Surrogate-model predictions for known or invented materials (not calculations):

With ML-r²SCAN, we obtain for MgSb2S6 (space group Pbcm, #57) a largest phonon band gap of 10 cm^-1.
Calculations on Ru(0001) deposited on scheelite-type CaMoO4(112) with ML-r2SCAN+rVV10 yield an interfacial spacing d of 1.53 Å.
With ML-r²SCAN, we obtain for Mg5Ag5Y2 (space group Pmmm, #47) a lowest Drude plasma frequency of 4.21 eV.
Calculations on Th2NaSe6 (space group Immm, #71) with ML-r2SCAN+rVV10 yield a Fermi-level DOS including spin-orbit effects of 0.119 per eV per atom.
Calculations on the (110) facet of BeGe2O5 (space group C2/c, #15) (from the bulk band edges) with ML-HSE yield an electron affinity of 4.49 eV.
Calculations on Sc8Si9Pd6Rh12W2 (space group P4mm, #99) with ML-r²SCAN yield a transverse wave speed cT of 3.10 km/s.
With ML-r²SCAN, we obtain for CuSmSb2 (space group P4/nmm, #129) a ρ_calc of 8.18 g/cm^3.
Calculations on Ga2Ni4ZrSc (space group P-6m2, #187) with ML-r²SCAN yield a reflectance at the local minimum of the reflection spectrum of 41.9 %.